Estimates, from a fitted model

# ML-estimated heat of formation [eV atom⁻¹]; ML-estimated melting point [K]; ML-estimated thermal conductivity [W/(cm K)]; ML-estimated bulk modulus B [GPa]; ML-estimated volume per atom [Å³ per atom]
Ni2GeRu (Pm-3m), -0.24 1481 0.14 210 12.17
Mg2PtF8, -2.71 1048 0.030 46 11.98
Rb2CsNdBr6, -2.13 1007 0.0049 13 41.3
KLi2N, -0.25 843 0.041 30 17.29
CuH6NO7, -0.73 433 0.017 22 9.37
NI3, 0.35 306 0.011 8 36.8
Gd3Si2Br3O7, -3.22 1715 0.022 76 16.71
Cs3Na(WO4)2, -2.34 1118 0.010 28 20.5
In(ClO3)3, -0.34 474 0.018 19 15.16
Dy(NiO)2 (C2/c), -2.00 1837 0.13 160 12.05
K6SiSe3O14, -1.79 988 0.011 32 16.35
B4.072O0.15C, -0.23 2503 0.72 220 7.52
K2Zn7, -0.08 734 0.27 34 22.1
Ti2FeCo, -0.39 1637 0.31 160 13.28
NbIr5, -0.35 2603 0.59 320 14.57
HoCuO3, -2.33 1749 0.048 150 11.82